Estimates from a network trained on simulations for possibly hypothetical materials (not calculations):

| compound | functional | remark | n-SBH [eV] |
|---|---|---|---|
| Si(110) covered by BeCu | ML-r²SCAN with HSE06 band edges | this method failed a lab check | 0.50 |
| β-Ga2O3(100) covered by Hf5Si3 | ML-r²SCAN with HSE06 band edges | this method failed a lab check | 0.12 |
| Ga2AsSb(110) covered by VPt | ML-r²SCAN with HSE06 band edges | this method failed a lab check | 0.16 |
| InGaAs2(001) covered by ZrRuSi | ML-r²SCAN with HSE06 band edges | this method failed a lab check | -0.10 |
| AlGaN2(0001) covered by Sc2Pt | ML-r²SCAN with HSE06 band edges | this method failed a lab check | 1.07 |
| SiGe(110) covered by ScRh | ML-r²SCAN with HSE06 band edges | this method failed a lab check | 0.52 |
| Cd2SeTe(110) covered by ScGe | ML-r²SCAN with HSE06 band edges | this method failed a lab check | -0.29 |
| AlN(0001) covered by HfC | ML-r²SCAN with HSE06 band edges | this method failed a lab check | 3.22 |
| AlP(001) covered by ZrGa | ML-r²SCAN with HSE06 band edges | this method failed a lab check | 0.47 |
| GaSb(100) covered by NbH2 | ML-r²SCAN with HSE06 band edges | this method failed a lab check | 0.30 |
| FeSn on N-terminated diamond(110) | ML-r²SCAN with HSE06 band edges | this method failed a lab check | 2.39 |
| Ge(110) covered by VNi3 | ML-r²SCAN with HSE06 band edges | this method failed a lab check | 0.53 |
| AlGaN2(10-10) covered by InP3 | ML-r²SCAN with HSE06 band edges | this method failed a lab check | 1.59 |
| Ni3B on Ge(001) | ML-r²SCAN with HSE06 band edges | this method failed a lab check | 0.58 |
| β-Ga2O3(010) covered by Cu2Sb | ML-r²SCAN with HSE06 band edges | this method failed a lab check | 1.00 |
| BP(110) covered by ZrRu | ML-r²SCAN with HSE06 band edges | this method failed a lab check | 1.19 |
| AlGaN2(10-10) covered by Zr3In | ML-r²SCAN with HSE06 band edges | this method failed a lab check | 1.45 |
| 3C-SiC(110) covered by V3Sn | ML-r²SCAN with HSE06 band edges | this method failed a lab check | 0.32 |
| AlN(10-10) covered by PdGa | ML-r²SCAN with HSE06 band edges | this method failed a lab check | 2.95 |
| Si(100) covered by TiGa3, with La segregated at the interface | ML-r²SCAN with HSE06 band edges | this method failed a lab check | 0.24 |
| Si(111) covered by YIr | ML-r²SCAN with HSE06 band edges | this method failed a lab check | 0.33 |
| SiGe(100) covered by ZrRu2 | ML-r²SCAN with HSE06 band edges | this method failed a lab check | 0.55 |
| AlN(0001) covered by LaZn4 | ML-r²SCAN with HSE06 band edges | this method failed a lab check | 2.21 |
| Ir2Si on β-Ga2O3(001) | ML-r²SCAN with HSE06 band edges | this method failed a lab check | 0.51 |